# ML estimates for known or invented materials (not simulated directly)

ML-DFT (r2SCAN) run on RbClO4 (space group P4/n) finished: modulus of rigidity (G) = 9.2 GPa
ML-hybrid DFT (HSE06) run on Ga2GeSi2Te3 (space group P-3m1) finished: electronic dielectric constant = 9.8
ML-r2SCAN with hybrid band edges run on Si–a-Sc0.6Al0.4O0.91N0.39 interface (remark: a learned potential made the glass; this method failed a lab check) finished: conduction-edge offset (Sc0.6Al0.4O0.91N0.39 relative to Si) = 1.31 eV
ML-r2SCAN+rVV10 run on Zn4TeSe3O12 (space group Pm) finished: electron effective mass m* = 1.51 m_e
ML-r2SCAN+rVV10 run on Bi2Sb2TeO5 (space group P-1), (001) facet finished: VBM depth below vacuum = 4.88 eV
ML-DFT (r2SCAN) run on BaB2TeO6 (space group R-3) finished: electron effective mass m* = 1.25 m_e
ML-PBEsol+SOC run on IrScGe3 (space group P-6m2) finished: room-temperature resistivity = 46.3 uOhm cm
an ML model of the study of adsorption in HSE06+D4 (starting from r2SCAN+rVV10's structures) run on Mn5Ca5O2F16 (space group C2/m), (10-1) facet finished: O adsorption energy (HSE06+D4) = 1.82 eV
ML-r2SCAN+rVV10 with HSE06 band edges run on orthorhombic Ir2Si(001) on top of antifluorite K2Te(111) (remark: this method failed a lab check) finished: n-type barrier height = 0.72 eV
ML-r2SCAN+rVV10 run on amorphous 75GeO2·25Ga2O3 (remark: a learned potential made the glass) finished: mass density (ρ) = 4.33 g cm⁻³
ML-hybrid DFT (HSE06) run on SnIn4Se7 (space group Pc), substitutional N on the Se site (NSe) (remark: further charges may be stable) finished: (0/-) CTL above the VBM = 0.50 eV
ML-DFT (r2SCAN) run on VTc2C2 (space group R-3m), (0001) facet finished: work function = 4.80 eV
ML-DFT (r2SCAN) run on TiTaMoIn (space group P4mm), (100) surface finished: work function = 3.71 eV
ML-hybrid DFT (HSE06) run on MgCd2O3HCl (space group C2/m) finished: predicted band gap = 3.06 eV
ML-hybrid DFT (HSE06) run on Hf2MgIn2SiAs2O15 (space group Pmn21) finished: predicted band gap = 4.05 eV
ML-r2SCAN+rVV10 with HSE06 band edges run on Al3Sc(111)/orthorhombic perovskite-structured LaScO3(100) interface finished: n-type barrier height = 1.80 eV